# ML estimates for real and hypothetical materials (not simulated directly)

| Compound | Symmetry | Functional | Result |
|---|---|---|---|
| Mg3RuPd2Ag3 | P-62m, #189 | ML-r2SCAN | percentage of solar radiation absorbed by an opaque slab 34 % |
| MgMnScO4 | R3m | ML-r2SCAN+U | in-plane electron effective mass m*_ab 1.6 m_0 |